Machine-learning estimates, not calculations

We ran ML-estimated HSE06 hybrid DFT on the F_{O}–Crᵢ center in α-quartz germania (P3₁21, no. 152) and found that its pair binding energy for F_{O}⁻ + Crᵢ⁺ ⇌ (F_{O}–Crᵢ)⁰ (positive means attraction) is 1.9 eV.

We ran ML-estimated HSE06 hybrid DFT on the S_{As}–Te_{As} center in aluminum arsenide and found that its pair binding energy for S_{As}⁺ + Te_{As}⁺ ⇌ (S_{As}–Te_{As})²⁺ (positive means attraction) is -0.3 eV.

We ran ML-estimated HSE06 hybrid DFT on the Be_{Ga}–W_{Ga} center in gallium(III) nitride and found that its pair binding energy for Be_{Ga}⁻ + W_{Ga}⁺ ⇌ (Be_{Ga}–W_{Ga})⁰ (positive means attraction) is 0.59 eV.

When the P_{O}–Crᵢ center in rhombohedral perovskite LAO is calculated with ML-HSE06 hybrid DFT, the pair binding energy for P_{O}⁻ + Crᵢ⁰ ⇌ (P_{O}–Crᵢ)⁻ (positive means attraction) is 0.68 eV.

We ran ML-predicted HSE06 hybrid DFT on the S_{C}–Nᵢ center in carbon (Fd3̄m, no. 227) and found that its pair binding energy for neutral defects (positive means attraction) is 3.67 eV.

We ran ML-estimated HSE06 hybrid DFT on the Te_{O}–Crᵢ center in monoclinic zirconium dioxide and found that its pair binding energy for Fermi level at the host's own trapped hole's level (positive means attraction) is -2.61 eV.

We ran ML-estimated HSE06 hybrid DFT on the N_{Si}–P_{Si} center in beta-silicon carbide and found that its pair binding energy for Fermi energy at the valence band edge (positive means attraction) is -0.36 eV.

We ran ML-estimated HSE06 hybrid DFT on the B_{Si}–Zn_{Si} center in alpha-quartz silicon dioxide (P3₂21, no. 154) and found that its pair binding energy for Fermi energy at the valence band edge (positive means attraction) is 0.96 eV.

We ran ML-predicted HSE06 hybrid DFT on Pd on Si's site next to interstitial F in diamond cubic Si (Fd-3m) and found that its pair binding energy for Pd_{Si}⁰ + Fᵢ⁻ ⇌ (Pd_{Si}–Fᵢ)⁻ (positive means attraction) is 0.94 eV.

When the P_{Ti}–Zn_{Ti} center in anatase titania is calculated with ML-predicted HSE06 hybrid DFT, the pair binding energy for neutral defects (positive means attraction) is 2.94 eV.

When the N_{O}–Liᵢ center in polar orthorhombic hafnia (Pca2₁, no. 29) is calculated with ML-estimated HSE06 hybrid DFT, the pair binding energy for N_{O}³⁺ + Liᵢ⁺ ⇌ (N_{O}–Liᵢ)⁴⁺ (positive means attraction) is -0.3 eV.

We ran ML-estimated HSE06 hybrid DFT on Ba on Ga's site next to a vacancy of Ga in InGaZnO4 (P2/m) (an ordered alloy) and found that its pair binding energy for Ba_{Ga}⁰ + V_{Ga}⁰ ⇌ (Ba_{Ga}–V_{Ga})⁰ (positive means attraction) is 2.27 eV.

When the In_{Al}–P_{N} center in aluminum nitride is calculated with ML-estimated HSE06 hybrid DFT, the pair binding energy for neutral defects (positive means attraction) is -0.05 eV.

When the Liᵢ–Naᵢ center in θ-aluminum oxide is calculated with ML-estimated HSE06 hybrid DFT, the pair binding energy for Fermi energy at the valence band edge (positive means attraction) is -0.37 eV.

When the B_{Zr}–La_{Hf} center in HZO (Pc, no. 7) (ordered alloy) is calculated with surrogate HSE06 hybrid DFT, the pair binding energy for Fermi energy at the conduction band edge (positive means attraction) is 0.11 eV.

We ran ML-estimated HSE06 hybrid DFT on Ge on Ga's site next to Ta on Ga's site in β-Ga2O3 (C2/m) and found that its pair binding energy for Fermi energy at mid-gap (positive means attraction) is -0.62 eV.